# Values estimated by a neural network for possibly hypothetical materials (not first-principles results)

ML-DFT (r2SCAN) run on VAg3Al (Cmmm, no. 65) finished: G = 40.0 GPa
ML-DD-RSH-CAM with spin-orbit coupling run on Sr2Ca2Ti3O10 (Pcca) finished: estimated bandgap energy = 4.74 eV
ML-r²SCAN+rVV10 run on C8H18N2O4 (P-1) finished: effective mass of electrons = 3.7 mₑ
ML-DFT (r2SCAN) run on glassy Mg22.4Ge18.4O59.2 (remark: a learned potential made the glass) finished: estimated bandgap with tail states = 3.54 eV
ML-r²SCAN+rVV10 run on amorphous Ge13Ga12Te43Se32 (remark: a learned potential made the glass) finished: density ρ = 5.06 g/cm3
ML-r²SCAN+rVV10 run on B17H17S2 (P-1), (001) surface finished: ionization energy = 6.35 eV
ML-DFT (r2SCAN) run on Pt3Ni2H12 (P-3, no. 147) finished: estimated bandgap energy = 0.00 eV
ML-r²SCAN with HSE06 band edges run on HfH2 on Si (001), with Pd segregation (remark: this method failed a lab check) finished: Schottky barrier Φ_n = 0.36 eV
ML-r²SCAN+rVV10 run on Ba2Mo2Sb3 (C2/m, no. 12) finished: G = 23.6 GPa
ML-DFT (r2SCAN) run on amorphous As34Sb32Se27Te7 (remark: a learned potential made the glass) finished: static relative permittivity ε_r = 27.4
ML-r²SCAN+rVV10 run on (001)-oriented In2TiO5 surface (Pnma, no. 62) finished: ionization energy = 7.22 eV
ML-r²SCAN+rVV10 with HSE06 band edges run on Li (110) on a layered boron nitride-structured BN (0001) substrate finished: Schottky barrier Φ_n = 1.64 eV
ML-r²SCAN+rVV10 run on RbNi11Ge3P7 (P21/m) finished: Drude plasma frequency = 2.81 eV
ML-DFT (r2SCAN) run on SrNiIrZn (R3m, no. 160) finished: estimated bandgap energy = 0.00 eV
ML-PBE0 run on Ba3Al2O6 (I4/mmm, no. 139) (remark: without LO-TO splitting) finished: highest phonon wavenumber at q = 0 (without LO–TO splitting) = 650 cm^-1
ML-RPBE run on (001)-oriented Sc3FeGe3 surface (C2/m, no. 12) finished: RPBE E_ad(CO) = -1.42 eV
ML-r²SCAN+rVV10 with HSE06 band edges run on antifluorite K2Te, As incorporated on the Te sublattice, growth conditions most conducive to defect formation (remark: further charges may be stable) finished: energy of defect formation with the Fermi level at the gap centre = 0.84 eV
ML-r²SCAN+rVV10 run on glassy bismuth-arsenic-selenium (59 at.% Bi, 13 at.% As and 28 at.% Se) (remark: a learned potential made the glass) finished: E = 27.5 GPa
ML-r²SCAN with HSE06's shift run on glassy germanium-silicon-arsenic (82 at.% Ge, 15 at.% Si and 3 at.% As) (remark: a learned potential made the glass; this method failed a lab check) finished: estimated Tauc-plot optical bandgap = 0.66 eV
ML-hybrid DFT (HSE06) run on CaLaFeO4 (P31m, no. 157) finished: electronic dielectric constant = 4.26
ML-hybrid DFT (HSE06) run on Bi3AlO6 (P21/c, no. 14) finished: estimated bandgap energy = 3.13 eV
ML-DFT (r2SCAN) run on YRu(PO4)2 (R-3, no. 148) finished: hole effective mass m_p* = 10.4 mₑ
ML-r²SCAN+rVV10 run on Sc5Te (P-3m1, no. 164) finished: B_0 = 62 GPa
ML-r²SCAN+rVV10 run on LaGd3Ag4O8 (P-3m1, no. 164) finished: heat of formation = -2.41 eV/atom
ML-r²SCAN+rVV10 with HSE06 band edges run on monolayer SnS on TiN(100) (remark: this method failed a lab check) finished: Schottky barrier Φ_n = 0.27 eV
ML-r²SCAN+rVV10 with HSE06 band edges run on P-3m1 HfS2 (0001) on R-3m GaGeTe (0001), coincidence cell 2 finished: VBO (film − the substrate) = -1.74 eV
ML-r²SCAN+rVV10 run on Cmcm NbB(010) on Ima2 Ca2Ga2O5(010) (remark: this method failed a lab check) finished: ideal work of separation = 2.81 J/m²
ML-DFT (r2SCAN) run on La6ZnIn2Pt7Rh (P-62m, no. 189) finished: Drude plasma frequency = 2.91 eV
ML-r²SCAN+rVV10 run on In2TeS2 (Cc, no. 9) finished: heat of formation = -0.59 eV/atom
ML-r²SCAN with HSE06 band edges run on Ni2In3 on AlGaSb2 (001) (remark: this method failed a lab check) finished: Schottky barrier Φ_n = 0.47 eV
ML-DFT (r2SCAN) run on glassy Al12.4Ta10.8Si7.1Ti3.4O66.4 (remark: a learned potential made the glass) finished: estimated bandgap with tail states = 3.34 eV
ML-r²SCAN+rVV10 run on R-3m Sr3P2O8 (0001) covered by C2/m Lu2Si2O7 (010) (remark: this method failed a lab check) finished: ideal work of separation = 1.85 J/m²